Machine-learning estimates for known or invented materials (not calculations)

[ML-hybrid DFT (HSE06)] Cs₂F₅LiOZr (I4mm): estimated band-gap energy = 6.95 eV
[ML-DFT (r2SCAN)] amorphous SiO₂/HfO₂ stack with an oxide layer whose cations are 75% molybdenum and 25% rubidium (remark: a learned potential made the glass; this method failed a lab check; the HfO2 is largely crystalline): ΔV_th = -0.929 V